Approximate values from a learned model for possibly hypothetical materials (not first-principles results)

ML-r2SCAN+rVV10 predicts that K2Hf3Au9As3P4 in P2_1/m has a G of 32 GPa. ML-DFT (r2SCAN) predicts that Rb2Ca2(SO4)3 in P213 (temperature: 300) has a lattice contribution to the thermal conductivity at room temperature (directional average, single isotope per element, r2SCAN + BTE) of 0.6 W m-1 K-1. ML-r2SCAN+rVV10 gives LiSr4BiTe3 in Pnma a G of 21 GPa. ML-r2SCAN, quasi-harmonic to first order gives BaY2O4 in Pnma a mean linear thermal expansion coefficient at room temperature from r2SCAN of 10 10⁻⁶/K. ML-r2SCAN+rVV10 gives a-La0.75B0.25O0.75N0.5 (remark: a learned potential made the glass) a mass density ρm of 5.8 g/cm^3. ML-HSE06 + spin-orbit coupling gives the Al0.3125Ga0.6875As/Ge heterojunction, strained to In0.3125Ga0.6875As (110) (remark: this method failed a lab check) a barrier height for holes going from Al0.3125Ga0.6875As to Ge of -0.8 eV. ML-HSE06 + spin-orbit coupling predicts that the GaAs/Hg0.0625Mg0.9375S heterojunction, strained to GaAs (001) (remark: this method failed a lab check) has a barrier height for electrons going from GaAs to Hg0.0625Mg0.9375S of 0.2 eV. ML-DFT (r2SCAN) gives the point defect V_P^0 in SrLaPd2P2 in P6_3/mmc (under phosphorus-rich conditions) an energy of formation of 3.1 eV. ML-G0W0 with spin-orbit coupling predicts that Na2CdSiSe4 in Pc has an estimated band gap of 3.7 eV. ML-hybrid DFT (HSE06) predicts that amorphous Mg45Si24Al16Sr15 oxide (remark: a learned potential made the glass) has an estimated bandgap energy with band tails included of 5.1 eV. ML-r2SCAN+rVV10 with HSE06 band edges predicts that the tetragonal AgInSe2 (110)/monoclinic Pb2O3 (10-1) heterojunction has a barrier height for holes going from AgInSe2 to Pb2O3 of 1.1 eV. ML-DFT (r2SCAN) predicts that amorphous SiO2/HfO2 with a mixed-oxide dipole layer (75% Na, 25% Ba) (remark: a learned potential made the glass; this method failed a lab check; the HfO2 is largely crystalline) has a ΔVt of -1.57 V.